Machine-learning estimates, not calculations

Q: What does ML-r2SCAN+rVV10 give for Ti$_3$Al(10-10) grown on Zr$_3$Te(100)?
A: The W$_{sep}$ is 3.13 J/m2.

Task: estimate the ML-r2SCAN+rVV10 result for Y$_3$Ge$_5$(010) grown on HfO$_2$(010) [Pbca] (remark: this method failed a lab check: work of separation).
Answer: W$_{sep}$ 1.91 J/m2